Machine-learning estimates, not calculations

[ML-DFT-HSE06] monoclinic HfO2 (P21/c), Cd on Hf's site next to Ta on Hf's site: E_bind for (Cd_Hf-Ta_Hf)^{1-} from Cd_Hf^{2-} + Ta_Hf^{1+} (isolated defects minus complex) = 0.64 eV
[ML-estimated DFT-HSE06] alpha-Al2O3 (R-3c), Ge on Al's site next to Li on Al's site: E_bind for (Ge_Al-Li_Al)^{1+} from Ge_Al^{1+} + Li_Al^{0} (isolated defects minus complex) = 0.45 eV
[ML-predicted DFT-HSE06] cubic SiC (F-43m, no. 216), diffusion of interstitial Co, 3C, +1 charge state: migration barrier = 2.58 eV